| Formula | Space group | Theory | Result |
|---|---|---|---|
| CaCu4Ag(211) surface | F-43m, #216 | ML-r2SCAN | WF 3.61 eV |
| Pb(C4H3O2N2)Cl·H2O | P21/c, #14 | ML-HSE06 | estimated bandgap energy 3.81 eV |